Surrogate-model predictions

Re(0001) on Mo-ended Mo3Si(001) (A15 structure) was studied in estimated r2SCAN+rVV10 (remark: this method has passed no lab check, and failed one on pairs that react), where its work of separation equals 4.5 J/m².
Within estimated r2SCAN+rVV10, W(110) (Pm-3n) on a monoclinic Nb2Se3(10-1) substrate is found to have a work of separation of 2.1 J/m².
I4/mcm Mo5Si3(110) on Im-3m Nb(100) was studied in estimated r2SCAN+rVV10, where its work of separation equals 5.1 J/m².
Within estimated r2SCAN+rVV10, tetragonal SnO2(110) on a cubic Li2S(110) substrate is found to have a work of separation of 0.9 J/m².